Surrogate-model predictions

α-Al2O3, single Be atom replacing Al adjacent to Si occupying one Al site by ML-HSE06 (remark: shallow levels aren't counted) -> location of ε(+1/0) above the valence band edge 0.78 eV
monoclinic ZrO2, Al occupying one Zr site as a nearest neighbour of Ba occupying one Zr site by estimated HSE06 (remark: shallow levels aren't counted) -> (0/-1) level measured from the valence band maximum 0.91 eV
4H-SiC (P63mc), vanadium (V, which isn't a vacancy) on Si's site next to interstitial K by ML-estimated HSE06 -> binding energy Eb for (vanadium_{Si}-K_{i})^{••} formed from vanadium_{Si}^{•} + K_{i}^{•} (energy cost of separating the pair) 0.03 eV
wurtzite GaN, Ag_Ga-C_N complex by ML-predicted HSE06 -> binding energy of the -2 complex 0.05 eV